Surrogate-model predictions

estimated r2SCAN+rVV10 gives the ErAs(100)/TaP(101) interface a work of separation per unit area of 1.74 J/m^2.

estimated r2SCAN+rVV10 gives the AlAs(110)/Ca3SnO(110) interface a work of separation per unit area of 0.84 J/m^2.

estimated r2SCAN+rVV10 predicts that P4/mbm Hf3Si2(111) on R-3m KLuS2(10-11) (remark: this method failed a lab check: work of separation) has a work of separation per unit area of 1.08 J/m^2.

estimated r2SCAN+rVV10 gives the CoSn2(100)/Rb2Se(111) interface (remark: this method failed a lab check: work of separation) a work of separation per unit area of 0.47 J/m^2.